Estimates from a network trained on simulations (not first-principles results).

Crystal, Method, Remark, Schottky barrier Φ_n [eV]
monolayer WSSe (Se side down) on Cu(110), ML-r²SCAN+rVV10 with HSE06 band edges, this method failed a lab check, 0.8
SnSe monolayer/Ti3C2Cl2, ML-r²SCAN+rVV10 with HSE06 band edges, this method failed a lab check, 1.3
monolayer PbI2 on HfTe2, ML-r²SCAN+rVV10 with HSE06 band edges, this method failed a lab check, 0.6
monolayer HfSe2 on Sn(101), ML-r²SCAN+rVV10 with HSE06 band edges, this method failed a lab check, 0.2
BiOI monolayer/Zn (0001), ML-r²SCAN+rVV10 with HSE06 band edges, this method failed a lab check, -0.3
PtS2 monolayer/Ag (110), ML-r²SCAN+rVV10 with HSE06 band edges, this method failed a lab check, 0.8
Sb2Te3 monolayer/Pt3Sn (111), ML-r²SCAN+rVV10 with HSE06 band edges, this method failed a lab check, 0.0
monolayer MoS2 on Y(0001), ML-r²SCAN+rVV10 with HSE06 band edges, this method failed a lab check, 0.5
α-In2Se3 monolayer (tetrahedral In down)/IrTe2, ML-r²SCAN+rVV10 with HSE06 band edges, this method failed a lab check, 1.0
WSSe monolayer (S side down)/Rh (111), ML-r²SCAN+rVV10 with HSE06 band edges, this method failed a lab check, 0.8
phosphorene monolayer/Y (0001), ML-r²SCAN+rVV10 with HSE06 band edges, this method failed a lab check, 0.7
SnS monolayer/Ir (111), ML-r²SCAN+rVV10 with HSE06 band edges, this method failed a lab check, 1.0
PbI2 monolayer/Ni (111), ML-r²SCAN+rVV10 with HSE06 band edges, this method failed a lab check, -0.1
ZrNCl monolayer/Ag (111), ML-r²SCAN+rVV10 with HSE06 band edges, this method failed a lab check, 0.1
monolayer HfSe2 on TiN(110), ML-r²SCAN+rVV10 with HSE06 band edges, this method failed a lab check, 0.1
monolayer MoS2 on AuAl2(111), ML-r²SCAN+rVV10 with HSE06 band edges, this method failed a lab check, 0.5